Values estimated by a neural network for materials that may not exist (not first-principles results):

| formula | space group | system | theory | remark | result |
|---|---|---|---|---|---|
| SbIn(111) slab | C2/m, monoclinic | - | ML-r²SCAN | - | work function 4.35 eV |
| melt-quenched amorphous 47La2O3–40Nb2O5–13Ta2O5 (mol%) | - | - | ML-r²SCAN with HSE06's shift | a learned potential made the glass; this method failed a lab check | estimated Tauc gap 4.67 eV |
| orthorhombic Bi2TeO5(100) on a tetragonal Zn3P2(100) substrate | - | - | ML-r²SCAN+rVV10 with HSE06 band edges | - | valence offset (film less substrate) -2.35 eV |
| monolayer α-In2Se3 (octahedral In down)/Cu(100) interface | - | - | ML-r²SCAN+rVV10 | - | unrelaxed work of separation 1.58 J/m² |
| CdCuTlSiS4 | Pc, monoclinic | - | an ML model of an optimally tuned hybrid with spin-orbit coupling | - | estimated band gap 2.74 eV |
| CdMgTeSe | R3m, rhombohedral | H interstitial, in the growth that favours it most | ML-r²SCAN+rVV10 with HSE06 band edges | further charges may be stable | formation energy with Fermi level in mid gap 1.86 eV |
| Mg2SeS | P3m1 | Br on S's site | ML-HSE06 | further charges may be stable | transition level above valence band (+1/0) 3.75 eV |
| Bi2AsSe2 | C2/m | - | ML-r²SCAN | - | hole mass 0.33 m_e |
| InAg5Ba6 | Immm, orthorhombic | - | ML-r²SCAN | - | bulk modulus 24.9 GPa |
| monoclinic Nb2Se(100) on a rhombohedral PdCoO2(01-15) substrate, coincidence cell 3 | - | - | ML-r²SCAN+rVV10 | this method failed a lab check | work of separation 2.46 J/m² |
| ZnCu2GeSe4 | I-42m, tetragonal | Pm dopant on a Zn site | ML-r²SCAN with HSE06 band edges | further charges may be stable; 4f levels left out | transition level above valence band (+1/0) 0.80 eV |
| OW4 | I4/m | (100) surface | ML-r²SCAN | - | work function 4.45 eV |